Machine-learning estimates, not calculations

Within surrogate HSE06, Si on the Ga site paired with the Ga vacancy in wurtzite GaN in P63mc (remark: shallow levels aren't counted) is found to have a transition level above valence band (0/-1) of 1.49 eV.